Estimated by a model fitted to DFT

{"compound": "ZrSi2(021)/YGa2(0001) interface", "method": "ML-predicted r2SCAN+rVV10", "W_sep [J m⁻²]": 2.67}
{"compound": "Yb3Si5(10-11)/LaSn3(110) interface", "method": "ML-predicted r2SCAN+rVV10", "W_sep [J m⁻²]": 1.54}
{"compound": "TiO2(001) (anatase type)/K(110) interface", "method": "ML-predicted r2SCAN+rVV10", "remark": "this method failed a lab check: a work of adhesion's change between two substrates", "W_sep [J m⁻²]": 1.23}
{"compound": "Ta2Se3(10-1)/TaRuSb(110) interface", "method": "ML-predicted r2SCAN+rVV10", "remark": "this method failed a lab check: work of separation", "W_sep [J m⁻²]": 1.15}